README: all listed values are machine-learned estimates of what the stated method would give and should not be cited as calculations or measurements. Some random noise has been added.

If ML-estimated r2SCAN is used for an extra F atom between lattice sites in the interfacial region of TiAl3 (D022)/Si(111) (remark: an idealized interface), the resulting segregation energy (negative when the best interface site is more stable than a site inside the semiconductor) is about -1.45 eV.
The predicted neutral complex binding energy for one Bi atom in place of a host Si atom directly beside Re substituting for Si in Si, using ML-estimated HSE06, is about 1.15 eV.
Note on substitutional Mo on the Ga site as a nearest neighbour of the In monovacancy in InGaAs2: binding energy (cost of moving the two defects far apart, all species neutral) with ML-estimated HSE06 is about 1.05 eV.
Using ML-estimated r2SCAN, we find that the work of adhesion (energy per area to part the interface into relaxed surfaces, leaving the impurity where the energy is lower) for a film of Au(001) on aluminium diboride-type ScB2(10-11) with 4.3 O atoms per square nanometre at the interface (remark: not checked against measurements) is about 1.28 J/m².
Checked the ML-estimated HSE06 pairing energy (isolated neutral defects minus neutral pair, positive if bound) for Se occupying one As site and Ru substituting for In side by side in In0.5Ga0.5As, with In and Ga in alternate (001) planes (the real alloy is mostly random) and got 0.1 eV.
